Surrogate-model predictions

Within ML-HSE06, the V_O-K_i pair in α-quartz SiO2 is found to have a binding energy with pair and constituents neutral of 1.57 eV.
Co on Si's site next to Pt on Si's site in silicon was studied in ML-predicted HSE06, where its pair binding energy for a Fermi level at the conduction band's bottom equals 0.83 eV.
Within ML-estimated HSE06, the La_Ga substitutional defect paired with a single O atom replacing N at nearest-neighbour distance in wurtzite GaN is found to have a binding energy in the neutral charge state of 0.56 eV.
Within estimated HSE06, Ga on O's site next to O on Zr's site in monoclinic ZrO2 is found to have a neutral-state association energy of 4.08 eV.
Substitutional Ca on the Sn site and an extra N atom between lattice sites on neighbouring sites in rutile SnO2 was studied in ML-HSE06, where its defect-pair binding energy for Ca_Sn(-2) + N_i(+1) → Ca_Sn–N_i(-1) equals 1.64 eV.
Within estimated HSE06, a complex of Ge in place of one Mg atom and substitutional Ge on the Mg sublattice in rock-salt MgO is found to have a neutral complex dissociation energy of 0.56 eV.
The Hf_Si-Fe_i pair in Si2N2O (Cmc21) was studied in ML-HSE06, where its association energy for Hf_Si(-2) + Fe_i(0) → Hf_Si–Fe_i(-2) equals 1.03 eV.
Within ML-predicted HSE06, the first-neighbour pair formed by one C atom in an interstitial position and the Ga vacancy in zinc-blende GaP is found to have a fixed-charge binding energy (q = -2) of 2.25 eV.